Machine-learning estimates, not calculations

| formula | case | functional | remark | result |
|---|---|---|---|---|
| 4H-SiC | C atom occupying a Si site paired with a Zn_C substitution | ML-predicted HSE06 | shallow levels aren't counted | 0/-1 level relative to the VBM 1.34 eV |
| baddeleyite-type HfO2 | Mg on Hf's site next to interstitial Co | ML-predicted HSE06 | shallow levels aren't counted | thermodynamic -2/-3 level above the valence band 5.55 eV |
| corundum (Al2O3) | Sn-on-Al substitution and an extra C atom between lattice sites side by side | ML-estimated HSE06 | - | charge-conserving binding energy for Sn_Al(0) + C_i(-2) → Sn_Al–C_i(-2) 1.5 eV |
| Si-I | nearest-neighbor pair of interstitial cobalt and a vacancy on the silicon site | surrogate HSE06 | - | E_B (neutral) 2.11 eV |
| monoclinic ZrO2 | complex of Ga replacing a Zr atom and Te on the O site | ML-HSE06 | shallow levels aren't counted | transition level for +5/+3 relative to the VBM 0.81 eV |